Estimates for ideal, clean interfaces

We ran estimated r²SCAN+rVV10 on PdHg(101) on Nb6C5(110) and found that its ideal work of separation is 2.5 J m⁻².
We ran estimated r²SCAN+rVV10 on ThIr5(10-10) on calcium(111) and found that its ideal work of separation is 3.3 J m⁻².
We ran estimated r²SCAN+rVV10 on lanthanum antimonide (100) on potassium chloride (100) (remark: this method failed a lab check: work of separation) and found that its ideal work of separation is 0.6 J m⁻².
When hafnium trisulfide (001) on indium phosphate (011) is calculated with estimated r²SCAN+rVV10, the ideal work of separation is 0.2 J m⁻².
When SrNbO3(010) on barium oxide (100) is calculated with estimated r²SCAN+rVV10 (remark: this method failed a lab check: work of separation), the ideal work of separation is 2.8 J m⁻².
We ran estimated r²SCAN+rVV10 on HfSiS(001) on lanthanum tristannide (100) and found that its ideal work of separation is 1 J m⁻².
We ran estimated r²SCAN+rVV10 on lanthanum phosphide (100) on cubic carbon(110) and found that its ideal work of separation is 1.9 J m⁻².
We ran estimated r²SCAN+rVV10 on hexagonal lanthanum(0001) on chromium(110) and found that its ideal work of separation is 2.8 J m⁻².